# Estimates from a network trained on simulations for possibly hypothetical materials (not first-principles results)

When Pd<sub>2</sub>ScSb<sub>2</sub> (Pmmn) is calculated with ML-DFT (r2SCAN), the predicted E<sub>g</sub> (with SOC) is 0.00 eV.

We ran ML-DFT (r2SCAN) on Sc<sub>3</sub>BC<sub>3</sub> (P-4m2) and found that its visible light transmittance of a 10 nm film is 42.5 %.

We ran ML-r²SCAN+rVV10 on Hg<sub>4</sub>Ag<sub>4</sub>CdTeSe<sub>7</sub> (I222) and found that its Debye-averaged speed of sound is 1.28 km/s.

We ran ML-r²SCAN+rVV10 with HSE06 band edges on the cubic BaTe(100)/hexagonal ScAl<sub>3</sub>C<sub>3</sub>(10-10) heterointerface and found that its CBM of BaTe relative to ScAl<sub>3</sub>C<sub>3</sub> is 0.28 eV.

When the tetragonal InGaSb<sub>2</sub>(100) [zincblende (110)]/cubic PbTe(110) heterointerface, lattice match 2 is calculated with ML-r²SCAN+rVV10 with HSE06 band edges, the CBM of InGaSb<sub>2</sub> relative to PbTe is 0.31 eV.

We ran ML-r²SCAN with HSE06 band edges on ScNi2Ga on AlGaSb2(110) (remark: this method failed a lab check) and found that its Schottky barrier to the valence band is 0.60 eV.

When C20H20F6Se4PS8 (P-1) is calculated with ML-r²SCAN+rVV10, the bandwidth of hyperbolic dispersion is 0.435 eV.

We ran ML-r²SCAN with HSE06 band edges on interstitial H (H<sub>i</sub>) in SnMg<sub>3</sub>Li<sub>2</sub>S<sub>6</sub> (C2/m) (in the growth limit that most favours this defect) (remark: further charges may be stable) and found that its defect formation energy at the valence band maximum (q = -1) is 4.27 eV.

When Cu<sub>2</sub>YSb<sub>2</sub>O<sub>4</sub>S<sub>2</sub> (I4/mmm) is calculated with ML-r²SCAN+rVV10, the largest site-resolved magnetic moment is 0.185 μB.

When Mg<sub>18</sub>H<sub>33</sub>S<sub>5</sub>N<sub>15</sub> (R3) is calculated with ML-r²SCAN + SOC, the VB spin splitting is 0.02 meV.

We ran ML-r²SCAN shifted to the HSE06 gap on Cs2U3O8(TeO3)2 (P-1) and found that its real part of the complex refractive index at 589 nm is 1.90.

We ran ML-DFT (r2SCAN) on FeBi<sub>3</sub>N<sub>12</sub>O<sub>36</sub> (P4/nnc) and found that its energy of the lowest non-ferromagnetic order relative to the ferromagnetic state is -2 meV per magnetic atom.

When a neutral missing O atom (VO) in ZrLuLaSrO<sub>6</sub> (Pc) is calculated with ML-DFT (r2SCAN), the vacancy-induced Δμ<sub>tot</sub> is -0.001 μB.

When SnZnLi<sub>2</sub> (Fm-3m) is calculated with ML-DFT (r2SCAN), the reflectance (λ = 633 nm) is 69.7 %.

When SrTe<sub>2</sub>O<sub>5</sub> (P1) is calculated with ML-DFT (r2SCAN), the frequency of the most intense IR-active phonon is 609 cm^-1.

We ran ML-DFT (r2SCAN) on PtCuGaLa<sub>2</sub> (Pnma) and found that its reflectivity at the dip wavelength is 43.3 %.

When ZnAl2O2Se2 (P1) is calculated with ML-r²SCAN+rVV10 shifted to the HSE06 gap, the n(0) is 2.14.

When MoMg<sub>3</sub>N<sub>4</sub> (P-43m) is calculated with ML-DFT (r2SCAN), the density ρ is 3.62 g/cc.

We ran ML-DFT (r2SCAN) on Ga<sub>2</sub>MgSc (Cmcm) and found that its Debye temperature θ<sub>D</sub> is 395 K.

We ran ML-DFT (r2SCAN) on Sc<sub>5</sub>Ca<sub>2</sub>NaC<sub>6</sub>Se<sub>8</sub>S<sub>2</sub> (C2) and found that its interband contribution to ε<sub>2</sub> at 5 eV is 6.07.

We ran ML-r²SCAN+U shifted to the HSE06 gap on NiCuAl<sub>8</sub>Mg<sub>2</sub>O<sub>16</sub> (P1) and found that its predicted offset of the absorption onset above the band gap is 0.109 eV.

When GaV<sub>2</sub>F<sub>6</sub> (C2/m) is calculated with ML-DFT (r2SCAN), the reflectance (λ = 550 nm) is 8.3 %.

When InCdCsSb<sub>2</sub> (P3m1) is calculated with ML-r²SCAN+rVV10, the average interband ε₂ between 800 and 2500 nm is 3.3.

When LaAgO<sub>2</sub> (R-3m) is calculated with ML-DFT (r2SCAN), the electron-polaron binding energy E<sub>b</sub> is 101 meV.